ML estimates for known or invented materials (not calculations)

| compound | symmetry | theory | result |
|---|---|---|---|
| Ir6 Ni1 Sc1 | #123 | ML-r²SCAN | d ln M/d ln V 2.97 |
| Mg2PtPd | Pm | ML-r²SCAN | √⟨v_F²⟩ 8.9 ×10⁵ m/s |